Machine-learning estimates, not calculations

estimated r2SCAN+rVV10 predicts that the PdTe$_2$ (0001)/PtAl (100) interface has a work of separation of 1.37 J m-2.

estimated r2SCAN+rVV10 predicts that the Mo$_2$N (100)/LaAsTe (001) interface (remark: this method failed a lab check: work of separation) has a work of separation of 1.85 J m-2.